Formula; Symmetry; System; Method; Remark; Result
Nb5Ge3B(11-21) surface; P6_3/mcm; -; ML-DFT (r2SCAN); -; surface formation energy 2.1 J/m²
YGa3; I4/mmm; -; ML-DFT (r2SCAN); -; intrinsic resistivity at 300 K 20 μΩ cm
amorphous Ta65Al35; -; -; ML-DFT (r2SCAN); "a learned potential made the glass; the modulus is about 15% above a fully relaxed glass's"; E-modulus 161 GPa
TaB2 (0001)/AlN (11-20) interface; -; -; ML-r2SCAN+rVV10 with HSE06 band edges; this method failed a lab check; n-type SBH 2.2 eV
CuMgO(SO4); C2/c; -; ML-DFT (r2SCAN); -; predicted band-gap energy 1.4 eV
amorphous Ga57Y43 oxide; -; -; ML-r2SCAN+rVV10; a learned potential made the glass; E-modulus 110 GPa
a-(Y2O3)0.342(SiO2)0.658; -; -; ML-DFT (r2SCAN); a learned potential made the glass; predicted E_gap (incl. tail states) 4.6 eV
SrGeO3/KTaO3 interface grown on Ba0.5Ca0.5TiO3(001); -; -; an ML model of a dielectric-dependent hybrid+SOC; this method failed a lab check; conduction band offset (second layer relative to the first layer) 1.2 eV
Ni2TeO5; P2_1/c; neutral vacancy on the O sublattice, O-rich limit; ML-DFT (r2SCAN); -; energy of formation 2.3 eV
HgC2Te2O6F6; R-3; -; ML-HSE06+D3; -; formation energy from the elements -1.4 eV atom⁻¹
Hf6Mg2AlZn3Pt4; P2/m; -; ML-DFT (r2SCAN); -; shear modulus μ 53 GPa
amorphous Si44P24Ti19Ta13 oxide; -; -; ML-r2SCAN with HSE06's shift; "a learned potential made the glass; this method failed a lab check"; predicted Tauc optical gap 4.5 eV
Sr5YCuW2O7F13(001) surface; P2_1/m; -; ML-r2SCAN+rVV10; -; surface formation energy 0.7 J/m²
AuCu/Si (001) metal-semiconductor junction, with O segregation; -; -; ML-r2SCAN with HSE06 band edges; this method failed a lab check; n-type SBH 0.6 eV
LaInO3/BaTi0.75Zr0.25O3 interface grown on BaHf0.75Ti0.25O3(001); -; -; an ML model of a dielectric-dependent hybrid+SOC; this method failed a lab check; valence band offset (first layer relative to the second layer) -0.1 eV
In0.4375Ga0.5625Sb/In0.875Al0.125As on InP(001); -; -; ML-HSE06+SOC; this method failed a lab check; valence band offset (first layer relative to the second layer) 1.0 eV
RbCuZnS2; Cmme; (110) surface; an ML model of the study of adsorption in HSE06 (starting from r2SCAN's structures); -; HSE06-calculated hydrogen adsorption energy ΔE_H 1.4 eV
Al (aluminum); P6_3/mmc; isolated Mn solute atom; ML-DFT (r2SCAN); -; solution energy referenced to the solute's elemental chemical potential -0.5 eV
1L WSSe (Se side down) on a TaN (110) electrode; -; -; ML-r2SCAN+rVV10 with HSE06 band edges; this method failed a lab check; n-type SBH 0.6 eV
Cu2CdSiSe4 (010)/cubic PbTiO3 (100) interface; -; -; ML-r2SCAN+rVV10; this method failed a lab check; ideal work of separation 0.5 J/m²
amorphous SiO2/HfO2 stack with an oxide layer whose cations are 75% polonium and 25% tantalum; -; -; ML-DFT (r2SCAN); "a learned potential made the glass; this method failed a lab check; the HfO2 is largely crystalline"; ΔV_T -0.86 V
Sr2Pt5Si3; Pnnm; -; ML-DFT (r2SCAN); -; shear modulus μ 42 GPa
Nb7Sb2Mo5Pt3; Cmmm; -; ML-DFT (r2SCAN); -; formation energy from the elements -0.3 eV atom⁻¹
ScCuSb; P63mc; (10-10) surface; ML-DFT-PBEsol; -; work function Φ 3.5 eV
Cs2NaErCl6; Fm-3m; Co on Er's site; ML-hybrid DFT (HSE06); "further charges may be stable; 4f levels left out"; donor level (+/0) above E_v 0.6 eV
IrP2 (iridium diphosphide); P2_1/c; O at the P position, at the chemical potential limit most favorable to the defect; ML-r2SCAN with HSE06 band edges; further charges may be stable; ΔH_f (E_F = E_VBM + E_g/2) 1.7 eV
Zr4PtHf4P6; P2/m; -; ML-DFT (r2SCAN); -; shear modulus μ 79 GPa
SrTiCr3; Cmcm; -; ML-DFT (r2SCAN); -; Drude plasma energy ħΩ_p 2.3 eV
amorphous Al1O1.29N0.14 on Si; -; -; ML-r2SCAN with hybrid band edges; "a learned potential made the glass; this method failed a lab check"; electron tunneling barrier 1.4 eV
TaPd3; Pm-3m; -; ML-DFT (r2SCAN); -; bulk modulus K 224 GPa
a-(B2O3)0.231(SrO)0.449(SiO2)0.269(Al2O3)0.051; -; -; ML-r2SCAN+rVV10; a learned potential made the glass; mass density (ρ) 3.3 g/cm^3
PdSeO3; C2/m; interstitial Si; ML-DD-RSH-CAM; further charges may be stable; donor level (+/0) above E_v 2.3 eV